Predictions of a model fitted to DFT for known or invented materials.

| formula | symmetry | functional | single-crystal elastic constant C12 [GPa] |
|---|---|---|---|
| Sn2Cu6Sr | #123 | ML-DFT (r2SCAN) | 29 |
| La2Co12As7 | P-6 | ML-DFT (r2SCAN) | 103 |